# Properties predicted by machine learning for real and hypothetical materials

[ML-r2SCAN+rVV10] ZnSnSb₂(101) (I4̄2d) with a TiAl₃(101) (I4/mmm) overlayer: interface dipole = -0.05 eV
[ML-r2SCAN] barium gadolinium lanthanum oxide BaGd₂La₂O₇ (P4₂/mnm): vibrational free energy (50 K) = 45.5 meV/atom
[ML-r2SCAN+rVV10] zinc platinum tin selenide Zn₂PtSnSe₄ (I4̄): states at Fermi level = 0.0532 per eV per atom
[ML-r2SCAN] gadolinium uranium plutonium oxide Gd₂UPuO₈ (Pmmm): distance to the next conduction band of its spin = 0.15 eV
[ML-r2SCAN] NbAu₆Al intermetallic (C2/m): states at the Fermi level = 0.375 per eV per atom
[ML-r2SCAN+rVV10 shifted to the HSE06 gap] RbAsOCl₄ (C2): refractive index at long wavelengths = 1.78
[ML-r2SCAN] SrZr(AsO₄)₂ (P1̄): distance to the next conduction band = 0.37 eV
[ML-r2SCAN] La₁₂Cu₅Ga intermetallic (Immm): magnetisation = 0.023 T
[ML-r2SCAN+rVV10] zinc technetium iridium chloride Zn₄TcIr₃Cl₂₄ (C2/m): volume = 23.3 Å³/atom
[ML-r2SCAN] ZrRh₅In₄ intermetallic (I4/mmm): formation energy with spin-orbit coupling = -0.64 eV/atom
[ML-r2SCAN+U+rVV10 shifted to the HSE06 gap] Cs₂VCl₃F (Immm): direct absorption at 589 nm = 0.0 per μm
[ML-r2SCAN] BaTiBi intermetallic (P4/m): lowest plasmon = 10.9 eV
[ML-r2SCAN] hafnium silver phosphide Hf₂AgP (P2₁/m): interband ε2 (1.5 eV) = 18.8
[ML-r2SCAN] TiNb(PO₄)₃ (R3c): hole mass (along c) = 4.9 m_e
[ML-r2SCAN] Ca₃MgIr₄ intermetallic (Amm2): interband ε2 (1.25 eV) = 18.8
[ML-r2SCAN+U shifted to the HSE06 gap] francium vanadium tungsten oxide Fr₂VW₃O₁₂ (C2/m): onset of direct absorption at 1 per μm = 2.67 eV